Estimates, from a fitted model

For each compound: ML-estimated highest phonon frequency [cm-1]; ML-estimated Debye temperature [K]; ML-estimated Young's modulus [GPa]
CaSi₃: 420 510 118
Co₀.₈Mn₀.₂ZnV₄O₈: 710 530 171
PrGeHf: 200 250 114
Ta0.81Co0.92Zn0.08Sb: 290 320 191
GdCuOF₃: 660 350 110
Ca6Nd3In5As12: 240 250 77
K₃RhO₈: 910 280 39.2
LiAgB₂ (No. 123): 1100 450 135
Sr₃C₃Cl₂: 1400 280 52
dysprosium sesquiselenide: 210 230 83
Rb₂CaS₄Ge: 420 220 29.6
Mn₂Nd₂Te₂O₁₃: 730 440 161
Ba₂As₁.₆P₀.₄O₇: 1000 320 72
AlCrS₃: 470 360 80
TbPt₂Ge₂: 250 200 80
YAl₂C: 580 550 170